Calculated results with some random noise added

{"compound": "zircon-type ZrSiO4", "system": "La replacing a Zr atom paired with a H_i interstitial", "method": "approximate HSE06", "+2/0 transition level relative to the CBM (downward) [eV]": 6.2}
{"compound": "β-Ga2O3", "space_group": "C2/m", "system": "beryllium atom occupying a gallium site", "method": "approximate HSE06", "+1/0 thermodynamic level below the CBM [eV]": 3.76}